Machine-learning estimates for possibly hypothetical materials (not calculations)

ML-r²SCAN predicts that Cu3H25C41S2N8 (C2/c) has a mean lattice thermal conductivity with one isotope of each element at 300 K by the Boltzmann equation in r2SCAN of 2.41 W/(m K).

ML-r²SCAN+rVV10 predicts that the Pt (001)/CaTiO3 (100) interface (remark: this method failed a lab check) has a work of separation of 1.22 J/m².

ML-HSE06 with spin–orbit coupling predicts that a MgS/In0.25Al0.75As0.75Sb0.25 heterostructure, coherently strained to (001)-oriented In0.375Ga0.625As (remark: this method failed a lab check) has an electron barrier from the first layer into the second of -0.09 eV.

ML-r²SCAN+U+rVV10 predicts that monoclinic chromous bromide (C2/m, #12) (remark: without LO-TO splitting) has a top optical phonon of 275 cm⁻¹.

ML-r²SCAN gives tetragonal ZnSc6N4 (I4/mmm, #139) a predicted band gap of 0.00 eV.

ML-r²SCAN+rVV10 predicts that tetragonal CdCaS2 (P4/mmm, #123) (T = 300 K) has an isotopically pure lattice thermal conductivity of 4.9 W/(m K).

ML-DD-r²SCANH with spin-orbit coupling gives monoclinic KRbVAgTe2Se2 (Cm, #8) a predicted band gap of 1.64 eV.

ML-r²SCAN gives DyCo3Ga2 (P6/mmm) a plasma frequency of 2.95 eV.

ML-r²SCAN with HSE06's shift predicts that amorphous Y0.49Hf0.39Ti0.12O1.755 (remark: a learned potential made the glass; this method failed a lab check) has a predicted Tauc gap of 4.51 eV.

an ML model of the study of adsorption in HSE06 (starting from r²SCAN's structures) predicts that the (100) monoclinic ditantalum pentoxide surface (C2/c, #15) has an adsorption energy of H2O by HSE06 of -0.88 eV.

ML-r²SCAN gives the (301) tetragonal LaPd2Sn2 surface (I4/mmm, #139) a surface energy of 0.95 J/m².

ML-DD-RSH-CAM gives S on Zn's site in ZnAl2S4 (Fd-3m) (remark: further charges may be stable) a transition level above valence band (0/-1) of 2.35 eV.

ML-r²SCAN predicts that the (110) surface of NaPbInF6 (P42nm) (from the bulk band edges) has an ionization potential of 7.74 eV.

ML-r²SCAN predicts that amorphous silicon strontium scandium oxynitride (Sr/(Si+Sr+Sc) = 0.18, Sc/(Si+Sr+Sc) = 0.13, N/(N+O) = 0.21) (remark: a learned potential made the glass) has a formation energy of -2.67 eV/atom.

ML-r²SCAN predicts that the point defect V_{B}^{0} in cubic elemental boron (Im-3m, #229) (B-rich regime) has a defect formation energy of 1.04 eV.

ML-r²SCAN predicts that Ba9B2Mo3P2O24 (P-43m) (at 300 K) has an isotopically pure lattice thermal conductivity of 1.02 W/(m K).